Machine-learning estimates, not calculations

{"compound": "zinc-blende SiGe", "space_group": "F-43m", "system": "Pt on Ge's site next to interstitial F, an ordered alloy", "method": "estimated HSE06", "remark": "shallow levels aren't counted", "Ec − ε(+/−) [eV]": 0.74}
{"compound": "monoclinic hafnium oxide", "system": "(Y(Hf) + Mn(Hf)) complex", "method": "surrogate HSE06", "remark": "shallow levels aren't counted", "Ec − ε(3−/4−) [eV]": 0.33}
{"compound": "α-tin monoxide", "system": "(P(O) + In(Sn)) complex", "method": "estimated HSE06", "remark": "shallow levels aren't counted", "Ec − ε(−/2−) [eV]": 0.13}
{"compound": "GaN (gallium nitride)", "system": "(Ni(i) + As(N)) complex", "method": "surrogate HSE06", "remark": "shallow levels aren't counted", "Ec − ε(+/0) [eV]": 1.31}